hexagonal TaSi2(0001)/cubic CdS(110) by ML-r2SCAN+rVV10 with HSE06 band edges (remark: this method failed a lab check) → electron barrier 0.13 eV
Y18Co21Ir19Rh intermetallic in Fm-3m by ML-DFT (r2SCAN) → bulk modulus 153 GPa
CuTiO3(0001) [R-3] covered by tetragonal AlGaAs2(100) [zincblende (110)] by ML-r2SCAN+rVV10 (remark: this method failed a lab check) → work of separation 1.38 J/m²
ordered Cd0.2Zn0.8S in P3m1, V_Cd by ML-hybrid DFT (HSE06) (remark: further charges may be stable) → transition level above valence band (0/-1) 0.77 eV